the tetragonal Dy$_2$MoMn$_2$ZnGe$_4$(112) surface [No. 115] was studied in ML-r2SCAN meta-GGA, where its surface formation energy equals 1.21 J/m2.